Estimates, from a fitted model

ML-estimated lattice constant c [Å]:
YFe2IO4 (P4/mmm), 11.39
FeMgLiF6 (P42/mnm), 9.75
Zn2LiBBr2O3 (R32), 27.55
SrEuMgO4 (I4/mmm), 11.16
Fe1.3Mn0.75Si1.7Sb0.25 (P63/mmc), 7.67
NaZn0.4Be3.6SbO7 (P63mc), 12.99
LiAsBr6 (R-3), 17.51
AgInTiSe4 (P-3m1), 9.09
Nb3S (P4/mmm), 5.91
MnCs2Cl6 (P-3m1), 8.99
BaBe2P2 (I4/mcm), 10.72
BaCu5.6Ag0.4P2 (P4/mmm), 9.44
Cu2TiSb (I4/mmm), 6.88
Bi0.49Al1.51Se3 (R-3m), 20.27
NaBeP (P4/nmm), 7.13
Y2RhZn8 (P4/mmm), 7.00
Sr3.8Ba0.2PtO6 (R-3c), 12.79
RhCd3 (P63/mmc), 6.77
ZnHf3Sm2O10 (I4/mmm), 12.56
Br6Cs5FeO13V5 (P4/nmm), 9.29
SmGeCu (P-62m), 5.96
GdSi4 (P4/mbm), 6.94
PdYSb2 (P4/nmm), 9.57
K0.9Rb0.1Tl0.89Cl3 (I4/m), 12.00
PrNa2H4IO4 (P4/nmm), 6.19
Ni0.75B1.1Rh0.25 (P63/mmc), 7.00
AgHC3BrO2 (P43), 9.61
YPOsN (P4/nmm), 7.29